Rough figures, taken from calculations and perturbed at random.

Approximate r2SCAN meta-GGA puts the segregation energy normalized by the number of defects for a Σ13(134) grain boundary in Mo with vacancies at both the loose site and the tight site at about -2.6 eV.
For the segregation energy normalized by the number of defects of a Σ27(115) grain boundary in Rh with B at interstitial site 1, approximate r2SCAN (Ansatz, on a learned potential's structure, mesh ang: 36) yields -0.85 eV.
Entry for a 2-fold supercell of the ruthenium (10-12) grain boundary co-doped with carbon (interstitial site 3) and boron (loose substitutional site): approximate r2SCAN meta-GGA segregation energy normalized by the number of defects = -0.59 eV.
What does approximate r2SCAN meta-GGA give for the segregation energy normalized by the number of defects of Cu Σ11(113) with O_Cu at the tight GB site (cell ×2)? -0.12 eV.
For a Σ5(310) grain boundary in W with H in hole 1, the approximate r2SCAN meta-GGA segregation energy normalized by the number of defects is -0.62 eV.
In the approximate r2SCAN meta-GGA description of a (11-21) boundary between ruthenium grains with O inserted in cavity 1 and C in cavity 3, the segregation energy normalized by the number of defects is -0.7 eV.
The approximate r2SCAN (Ansatz, on a learned potential's structure, mesh ang: 32) segregation energy normalized by the number of defects for a Σ11(113) grain boundary in Mo with vacancies at both the loose site and the tight site is -3.56 eV.
Q: What is the approximate r2SCAN (Ansatz, relaxing) segregation energy normalized by the number of defects for a (10-13) grain boundary in Ru with its roomy atom taken out and its tight atom taken out, in a 2-fold cell? A: -0.26 eV.
The approximate LDA (Quantum ESPRESSO, on a learned potential's structure) number for the segregation energy normalized by the number of defects of the Cl-doped Ir Σ11(113) GB (interstitial site 1) is about -1.79 eV.
